Mg₃B₂N₄ [No. 174] by ML-HSE06 → electronic permittivity 3.62
AsWO₄ [No. 2] by ML-r²SCAN+U → electronic permittivity 5.24
Mg2BeTe3 [Cc] by ML-r2SCAN → electronic permittivity by r2SCAN 5.67
Fe₃Ni₂Sn₂MoO₁₂ [No. 2] by ML-PBEsol+U → electronic permittivity 6.22